crystal  space group  method  remark  highest optical phonon frequency at Γ [cm⁻¹]
monoclinic MgTa6O16  Pm, No. 6  ML-r²SCANh  without LO-TO splitting  976
tetragonal HfZrO4  I4_1md, No. 109  ML-r²SCAN  without LO-TO splitting  783
tetragonal Rb4AgBr5  I4, No. 79  ML-r²SCAN+rVV10  without LO-TO splitting  136
hexagonal Nd2Dy3In2Ga3O15  P6_3/m, No. 176  ML-r²SCAN  without LO-TO splitting  726